A fitted model's guesses for known or invented materials (not simulated directly).

amorphous B49Si35Mo16 oxide was studied in ML-r²SCAN+rVV10 (remark: a learned potential made the glass), where its Young's modulus equals 40.0 GPa.
amorphous (Al2O3)0.82(Ga2O3)0.18 was studied in ML-r²SCAN+rVV10 (remark: a learned potential made the glass), where its Young's modulus equals 155 GPa.
Within ML-r²SCAN+rVV10, amorphous W (ρ = 3.464 g/cm³) (remark: a learned potential made the glass) is found to have a Young's modulus of 506 GPa.
amorphous (La2O3)0.408(HfO2)0.4(Bi2O3)0.192 was studied in ML-r²SCAN+rVV10 (remark: a learned potential made the glass), where its Young's modulus equals 77 GPa.
amorphous Zn47Al40Mg13 oxide was studied in ML-r²SCAN+rVV10 (remark: a learned potential made the glass), where its Young's modulus equals 110 GPa.
Within ML-r²SCAN+rVV10, amorphous (WO3)0.55(ZnO)0.45 (remark: a learned potential made the glass) is found to have a Young's modulus of 47.3 GPa.
Within ML-r²SCAN+rVV10, amorphous (ZrO2)0.675(Ta2O5)0.325 (remark: a learned potential made the glass) is found to have a Young's modulus of 115 GPa.
Within ML-r²SCAN+rVV10, amorphous (Al2O3)0.309(SnO2)0.529(In2O3)0.162 (remark: a learned potential made the glass) is found to have a Young's modulus of 135 GPa.
amorphous (B2O3)0.509(Li2O)0.277(SiO2)0.214 was studied in ML-r²SCAN+rVV10 (remark: a learned potential made the glass), where its Young's modulus equals 49.5 GPa.
amorphous Ge36Si40Se24 (at.%) was studied in ML-r²SCAN+rVV10 (remark: a learned potential made the glass), where its Young's modulus equals 70 GPa.
Within ML-r²SCAN+rVV10, amorphous Si0.48Ca0.4Ba0.12O0.65N0.553 (remark: a learned potential made the glass) is found to have a Young's modulus of 92 GPa.
Within ML-r²SCAN+rVV10, amorphous (ZnO)0.85(SiO2)0.15 (remark: a learned potential made the glass) is found to have a Young's modulus of 86 GPa.